Surrogate-model predictions

| formula | functional | remark | separation work [J m⁻²] |
|---|---|---|---|
| WN(0001) (P-6m2) on ErMg(110) (Pm-3m) | ML-estimated r2SCAN+rVV10 | - | 4.9 |
| BaO(100) (Fm-3m) on PrScO3(101) (Pnma) | ML-estimated r2SCAN+rVV10 | - | 1.9 |
| TaGe2(0001) (P6222) on Pa(101) (I4/mmm) | ML-estimated r2SCAN+rVV10 | - | 3.6 |
| Pmmn Cu3Ge(001) on P-3m1 SrZn2P2(10-11) | ML-estimated r2SCAN+rVV10 | this method failed a lab check: work of separation | 1.2 |